Estimates, from a fitted model

Table. ML-estimated bulk modulus [GPa].
DyCo2C2 177
HoAs5O14 66
Ti4Ru2O 230
DySb12Ru4 102
BaCaSe2O6 43.9
SrReH9 26.5
CeGe2InAl4 73
Fe2CuSe4 [Fd-3m] 75